Estimated by a model fitted to DFT

ferroelectric orthorhombic HfO₂, pair made of a sodium interstitial and nickel at the hafnium position by ML-estimated HSE06 (remark: shallow levels aren't counted) -> (0/+1) CTL above the VBM 1.36 eV